Surrogate-model predictions

Crystal	Method	Remark	Work of separation W_sep [J/m²]
Fd-3m ZrW2(110) on Fm-3m Ag(111)	estimated r²SCAN+rVV10	-	3.01
Fm-3m Ir(111) on Pm-3m SrHg(111)	estimated r²SCAN+rVV10	-	2.71
I4/mmm TiAl3(001) on I4/mcm Ba3SiO5(110)	estimated r²SCAN+rVV10	this method failed a lab check: work of separation	1.68
YB₂(11-20) (P6/mmm)/FePt(001) (P4/mmm) interface	estimated r²SCAN+rVV10	-	3.69
AlAs(110) (F-43m)/Ga₂Se₃(010) (Cc) interface	estimated r²SCAN+rVV10	-	1.41
Ag(111) (Fm-3m)/Pd₇Se₄(100) (P2₁2₁2) interface	estimated r²SCAN+rVV10	-	1.88
Re(0001) (P6₃/mmc)/NbSe₃(10-1) (P2₁/m) interface	estimated r²SCAN+rVV10	-	1.56
Pm-3m HfIr3(111) on P-3m1 ZrTe2(0001)	estimated r²SCAN+rVV10	-	1.33
RuAl₂(111) (Fddd)/Mg₂Ge(110) (Fm-3m) interface	estimated r²SCAN+rVV10	-	1.65
NiB(110) (Cmcm)/In(101) (I4/mmm) interface	estimated r²SCAN+rVV10	-	2.42
NbP(101) (I4₁md)/SrCO₃(001) (Pnma) interface	estimated r²SCAN+rVV10	this method failed a lab check: work of separation	0.81
Cmcm LaRh(010) on Fm-3m NdSb(100)	estimated r²SCAN+rVV10	-	1.16
BN(110) (F-43m)/CsBr(110) (Pm-3m) interface	estimated r²SCAN+rVV10	-	0.32
Fm-3m Al(110) on Cmcm Hf3AlN(010)	estimated r²SCAN+rVV10	-	3.41
Y₂C(0001) (R-3m)/Bi₂O₂Se(112) (I4/mmm) interface	estimated r²SCAN+rVV10	this method failed a lab check: work of separation	3.5
Bi(0001)/rutile-type SnO₂(100) stack	estimated r²SCAN+rVV10	this method failed a lab check: a work of adhesion's change between two substrates	0.51